# Predictions of a model fitted to DFT for possibly hypothetical materials (not simulated directly)

Compound & Functional & Remark & ΔE$_{form}$ [eV per atom] \\
\hline
amorphous Si-Sb-S (37 at.% Sb and 23 at.% S, balance Si) & ML-r2SCAN+rVV10 & a learned potential made the glass & -0.04 \\
Fe-Zr-B glass (7 at.% Zr and 6 at.% B, balance Fe) & ML-r²SCAN & a learned potential made the glass & 0.09 \\
amorphous Ge80Y14La6 oxide & ML-r2SCAN+rVV10 & a learned potential made the glass & -2.11 \\
amorphous indium silicon bismuth oxide (Si/(In+Si+Bi) = 0.24, Bi/(In+Si+Bi) = 0.16) & ML-r2SCAN+rVV10 & a learned potential made the glass & -2.08 \\
amorphous indium gallium titanium oxide (In$_{0.78}$Ga$_{0.16}$Ti$_{0.06}$O$_{1.53}$) & ML-r2SCAN+rVV10 & a learned potential made the glass & -1.92 \\
amorphous Si76Ba15Al9 oxide & ML-r2SCAN+rVV10 & a learned potential made the glass & -3.07 \\
amorphous Sb-Ge-Ag (27 at.% Ge and 22 at.% Ag, balance Sb) & ML-r2SCAN+rVV10 & a learned potential made the glass & 0.18 \\
amorphous YLaON (25.8 at.% Y, 18.7 at.% La, 32.7 at.% O and 22.7 at.% N) & ML-r2SCAN+rVV10 & a learned potential made the glass & -2.74 \\